Machine-learning estimates, not calculations

We ran ML-estimated r2SCAN meta-GGA on Sb diffusing interstitially in tetragonal zirconium oxide (singly negative) and found that its migration barrier is 0.92 eV. We ran surrogate r2SCAN meta-GGA on Zr migration by the vacancy mechanism in ZnO (P63mc) (wurtzite, on Zn's site, paired with a vacancy of Zn, charge 0) and found that its migration barrier is 1.44 eV. We ran ML-predicted r2SCAN meta-GGA on the Hf–vacancy pair moving on the Ga sublattice in zinc-blende gallium(III) phosphide (doubly negative) and found that its migration barrier is 2.13 eV. We ran estimated HSE06 hybrid DFT on C migration by the interstitial mechanism in Cu2O (Pn-3m) (cuprite, charge +2) and found that its migration barrier is 1.11 eV. When Nb diffusing interstitially in rhombohedral lithium metatantalate (triply positive) is calculated with ML-predicted HSE06 hybrid DFT, the migration barrier is 2.67 eV. When vanadium diffusing interstitially in 4H-carborundum (net charge 0) is calculated with ML-r2SCAN meta-GGA, the migration barrier is 2.81 eV. When Pd migration by the interstitial mechanism in ZnSe (F-43m) (zinc-blende, charge 0) is calculated with ML-estimated HSE06 hybrid DFT, the migration barrier is 0.49 eV. We ran ML-predicted r2SCAN meta-GGA on Bi migration by the interstitial mechanism in La2O3 (P-3m1) (hexagonal, charge +1) and found that its migration barrier is 0.95 eV.